Estimated by a model fitted to DFT

estimated r2SCAN+rVV10 gives monoclinic tantalum diarsenide (10-1) on 1T-PtTe2(0001) a work of separation (WoS) of 0.5 J/m^2. estimated r2SCAN+rVV10 predicts that monoclinic barium bismuthate (111) on cubic iron monosilicide (110) has a work of separation (WoS) of 2.7 J/m^2. estimated r2SCAN+rVV10 predicts that Cmcm ZrSi2(010) on Pmc21 ScAlN2(010) [wurtzite (10-10)] (remark: this method failed a lab check: work of separation) has a work of separation (WoS) of 2.3 J/m^2. estimated r2SCAN+rVV10 predicts that rhombohedral nickel carbide (10-14) on cubic calcium telluride (100) (remark: this method failed a lab check: work of separation) has a work of separation (WoS) of 1.6 J/m^2. estimated r2SCAN+rVV10 predicts that orthorhombic CaAg(010) on cubic CoGa(111) has a work of separation (WoS) of 2.3 J/m^2. estimated r2SCAN+rVV10 gives tetragonal Ta3B2(110) on cubic Pd16S7(110) a work of separation (WoS) of 4.3 J/m^2. estimated r2SCAN+rVV10 gives CoAl(110) on AlN(11−20) (wurtzite structure) (remark: this method failed its lab check) an interfacial cleavage energy of 2 J/m^2. estimated r2SCAN+rVV10 predicts that P4132 Nb3Al2C(110) on Pm-3n Mo3Ga(110) has a work of separation (WoS) of 5.1 J/m^2. estimated r2SCAN+rVV10 gives orthorhombic vanadium monoboride (001) on tetragonal barium titanate (210) (remark: this method failed a lab check: work of separation) a work of separation (WoS) of 2.3 J/m^2. estimated r2SCAN+rVV10 gives titanium disilicide (010) (Cmcm) on tetragonal Ta2Se(001) a work of separation (WoS) of 1.2 J/m^2. estimated r2SCAN+rVV10 gives trigonal MgAl2C2(0001) on antifluorite lithium oxide (111) a work of separation (WoS) of 1.8 J/m^2. estimated r2SCAN+rVV10 predicts that cubic ceria(111) on orthorhombic BaAu2P4(001) has a work of separation (WoS) of 1 J/m^2. estimated r2SCAN+rVV10 predicts that fcc thorium(100) on tetragonal molybdenum dioxide (001) has a work of separation (WoS) of 3.6 J/m^2. estimated r2SCAN+rVV10 predicts that hexagonal ruthenium(10-10) on hexagonal scandium diboride (10-11) has a work of separation (WoS) of 4.4 J/m^2. estimated r2SCAN+rVV10 predicts that I4/mcm Mo5Si3(101) on I4/mcm V5Si3(101) has a work of separation (WoS) of 5.4 J/m^2. estimated r2SCAN+rVV10 gives Pnma IrGe(001) on Fm-3m RbBr(100) (remark: this method failed a lab check: work of separation) a work of separation (WoS) of 0.4 J/m^2. estimated r2SCAN+rVV10 predicts that P-3m1 PdTe2(0001) on P4/mmm K2PdCl4(100) (remark: this method failed a lab check: work of separation) has a work of separation (WoS) of 0.2 J/m^2. estimated r2SCAN+rVV10 predicts that rhombohedral nickel chloride (0001) on cubic indium phosphide (110) has a work of separation (WoS) of 0.2 J/m^2. estimated r2SCAN+rVV10 gives tetragonal niobium tetratelluride (110) on anti-ThCr2Si2-type Gd2BiO2(101) a work of separation (WoS) of 0.7 J/m^2. estimated r2SCAN+rVV10 predicts that orthorhombic PtGeSe(010) on cubic indium phosphide (100) has a work of separation (WoS) of 0.8 J/m^2. estimated r2SCAN+rVV10 predicts that P63/mmc C(0001) on Pm-3m TmAu(100) has a work of separation (WoS) of 1.4 J/m^2. estimated r2SCAN+rVV10 gives hexagonal dihafnium sulfide (10-12) on orthorhombic Ir2Si(001) a work of separation (WoS) of 5 J/m^2. estimated r2SCAN+rVV10 gives tetragonal niobium tetratelluride (100) on tetragonal Ta4N5(100) a work of separation (WoS) of 1.4 J/m^2. estimated r2SCAN+rVV10 predicts that tetragonal copper dialuminide (110) on hcp osmium(0001) has a work of separation (WoS) of 4.6 J/m^2. estimated r2SCAN+rVV10 predicts that Nb(110) on TiSi-ended Ti5Si3(0001) (Mn5Si3 structure) (remark: this method has passed no lab check, and failed one on pairs that react) has an interfacial cleavage energy of 4 J/m^2. estimated r2SCAN+rVV10 gives Pbam Ti9Se2(010) on Fm-3m ScSe(100) a work of separation (WoS) of 1.2 J/m^2. estimated r2SCAN+rVV10 gives Pm-3m MgAg(111) on P63/mmc Sc2O2S(0001) (remark: this method failed a lab check: work of separation) a work of separation (WoS) of 0.8 J/m^2. estimated r2SCAN+rVV10 predicts that tetragonal dihafnium silicide (211) on CaCu5-type YCo5(10-10) has a work of separation (WoS) of 4.6 J/m^2. estimated r2SCAN+rVV10 gives F-43m GaN(110) on P42/mnm CoF2(100) a work of separation (WoS) of 2.7 J/m^2. estimated r2SCAN+rVV10 predicts that L12 trinickel silicide (100) on orthorhombic Ti9Se2(010) has a work of separation (WoS) of 3.9 J/m^2. estimated r2SCAN+rVV10 predicts that hexagonal YCu5(10-10) on hexagonal titanium monoselenide (10-10) has a work of separation (WoS) of 1.7 J/m^2. estimated r2SCAN+rVV10 predicts that cubic ScPt(110) on orthorhombic barium zinc oxysulfide (110) (remark: this method failed a lab check: work of separation) has a work of separation (WoS) of 2 J/m^2.